Estimated by a model fitted to DFT

[surrogate HSE06] monoclinic ZrO₂ (space group #14), S–B defect pair (SO–BZr) (remark: shallow levels aren't counted): transition level ε(+1/-1) measured down from the CBM = 2.83 eV
[ML-HSE06] wurtzite GaN, Sr–S defect pair (SrGa–SN): pair binding energy for S_N• + Sr_Ga× → (S_N-Sr_Ga)• (energy released on pairing) = 0.14 eV